Values estimated by a neural network:

monoclinic MgAg2SiTeSe3 (#8)
functional: ML-r2SCANh
electronic permittivity: 6.27

orthorhombic C3H7MgNO7 (#19)
functional: ML-HSE06, on the structure from r2SCAN+rVV10
electronic permittivity in HSE06: 2.29

monoclinic ordered AgInTe1.5S0.5 (#5)
functional: ML-HSE06
electronic permittivity: 8.01

rhombohedral KLuS2O8 (#148)
functional: ML-HSE06
electronic permittivity: 2.42

Cu4WO5 (I4)
functional: ML-HSE06
electronic permittivity: 6.30

C15H18BrNO3 (P21)
functional: ML-r2SCAN
electronic permittivity by r2SCAN: 2.72

orthorhombic UPdNaS3 (#63)
functional: ML-HSE06, on the structure from r2SCAN+rVV10
electronic permittivity in HSE06: 8.4

rhombohedral Al3LiCs2F12 (#166)
functional: ML-r2SCAN
electronic permittivity: 2.05

trigonal NpAc3P2N8 (#164)
functional: ML-HSE06
electronic permittivity: 6.53

monoclinic ordered In0.75Al0.25Sb (#8)
functional: ML-r2SCAN
electronic permittivity by r2SCAN: 13.1

K2LiInSb2 (Ibam)
functional: ML-r2SCAN and r2SCAN+rVV10
electronic permittivity: 7.91

triclinic Zn2Tl3KB4O10 (#2)
functional: ML-r2SCAN
electronic permittivity: 3.36

LiCa9In3SiSb10 (P-1)
functional: ML-r2SCAN and r2SCAN+rVV10
electronic permittivity: 11.7

Sr4Ac6O13 (I41/a)
functional: ML-r2SCAN
electronic permittivity by r2SCAN: 3.80

tetragonal Tb2O2Te (terbium oxide telluride) (#139)
functional: ML-r2SCAN
electronic permittivity by r2SCAN: 6.40

monoclinic ordered SrAl1.5Ga1.5SiN5 (#4)
functional: ML-r2SCAN
electronic permittivity by r2SCAN: 4.68

Gd7CoI12 (P1)
functional: ML-r2SCAN
electronic permittivity by r2SCAN: 7.06

C8H12N2O3 (P21)
functional: ML-HSE06, on the structure from r2SCAN+rVV10
electronic permittivity in HSE06: 2.57

hexagonal NbO3 (#194)
functional: ML-r2SCAN and r2SCAN+rVV10
electronic permittivity: 5.66

rhombohedral TbCsSe2 (#166)
functional: ML-r2SCAN and r2SCAN+rVV10
electronic permittivity: 5.12

hexagonal Ag2TiO3 (silver metatitanate) (#185)
functional: ML-HSE06
electronic permittivity: 5.49

monoclinic NiSnAs2O8 (#12)
functional: ML-HSE06
electronic permittivity: 3.37

monoclinic Na2Ni(SO4)2·4H2O (#14)
functional: ML-HSE06
electronic permittivity: 2.33

monoclinic InCa2SbO6 (#14)
functional: ML-r2SCAN
electronic permittivity by r2SCAN: 3.88

Cs3Cu2HP4S14 (P-1)
functional: ML-HSE06
electronic permittivity: 4.00

Bi2OS2 (P-1)
functional: ML-r2SCAN and r2SCAN+rVV10
electronic permittivity: 9.2

trigonal Sn2TaGa3Ba3O14 (#150)
functional: ML-r2SCAN
electronic permittivity by r2SCAN: 3.62

Cu3SiO5 (P21/m)
functional: ML-HSE06
electronic permittivity: 3.88

monoclinic PbPt3Pu4O16 (#12)
functional: ML-HSE06
electronic permittivity: 6.82

orthorhombic AgKSe (#63)
functional: ML-HSE06
electronic permittivity: 4.28

cubic MgYLaO4 (#227)
functional: ML-r2SCAN
electronic permittivity by r2SCAN: 3.72

Sr3Te2O (P-3m1)
functional: ML-r2SCAN and r2SCAN+rVV10
electronic permittivity: 5.09